Estimated by a model fitted to DFT

1. HfZrO4 (Pc), C on O's site next to Sr on Hf's site, an ordered alloy: surrogate HSE06 (remark: shallow levels aren't counted) location of ε(+2/0) above the valence band edge 3.18 eV
2. bulk hexagonal BN, I on N's site next to Re on B's site: ML-estimated HSE06 (remark: shallow levels aren't counted) (+1/0) level measured from the valence band maximum 3.63 eV
3. monoclinic HfO2 (P21/c), one P atom in place of a host O atom with the I_O substitutional defect as its nearest neighbour: estimated HSE06 (remark: shallow levels aren't counted) transition level above valence band (+2/0) 2.65 eV
4. m-ZrO2, interstitial F next to interstitial Mn: ML-HSE06 (remark: shallow levels aren't counted) ε(+4/+3) referenced to the valence band edge 0.58 eV